Rough figures, taken from calculations and perturbed at random.

[approximate r2SCAN] The energy relative to the main interface site (Ga site, third atomic layer of GaN) for Zn incorporated on Al or Ga sites at the Al$_{0.25}$Ga$_{0.75}$N/GaN(0001) heterojunction interface (incorporated dose: 2.85x10^14 at/cm2) is -0.04 eV.
Note that the approximate HSE06 (VASP, on a learned potential's structure, coarse mesh) E$_{seg}$ per defect for the Σ13(510) boundary of W with P occupying interstitial position 3 is -2.2 eV.
As for a Mg dopant on an Al site complexed with a Zr dopant on an Al site in α-Al$_{2}$O$_{3}$, the binding energy E$_{b}$ for Mg$_{\mathrm{Al}}^{×}$ + Zr$_{\mathrm{Al}}^{•}$ → (Mg$_{\mathrm{Al}}$-Zr$_{\mathrm{Al}}$)$^{•}$ (positive if bound) with approximate HSE06 comes out at about -0.1 eV.
Note on In in place of Al or Ga at the interface of AlAs on GaAs(001) (1.56×10¹⁴ per cm²): segregation energy from bulk AlAs with approximate HSE06 is 0.01 eV.
We consider a-Ti$_{0.50}$(Si,Ge)0.50/Si$_{0.5}$Ge$_{0.5}$ interface model 7 with As_Ge in plane 1 (site 2, first shell of 2 Ge and 2 Si), for which the approximate HSE06 + SOC energy of segregation from the bulk is -0.93 eV.
System: Be incorporated on Ga or In sites at the In$_{0.5}$Ga$_{0.5}$As/InP(001) heterojunction interface (incorporated dose: 1.43x10^14 at/cm2); functional: approximate HSE06; segregation energy from bulk InP: -0.27 eV.
Evaluating the migration barrier in all three dimensions for diffusion of interstitial Sb in ZnTe (F$\bar{4}$3m, no. 216, zinc-blende, 1+ charge state) with approximate r2SCAN gives about 0.52 eV.
For substitutional P on Si site 2 of plane 2, with 4 Si nearest neighbors, in sample 2 of an amorphous Ni$_{0.50}$Si$_{0.50}$ contact to Si, the energy of segregation from the bulk at the approximate r2SCAN (VASP, relaxed) level of theory is -0.53 eV.
